Output of a DFT surrogate for real and hypothetical materials

Compound  Space group  Theory  ħω_p [eV]
LaFe2Ga  Pmma  ML-r2SCAN  3.15
cubic La₅S₄Sb  Fd3̄m, No. 227  ML-r2SCAN  3.70
Bi15Mn  P-6m2  ML-r2SCAN  3.81
monoclinic Ga₃PtY₃  C2/m, No. 12  ML-r2SCAN  2.56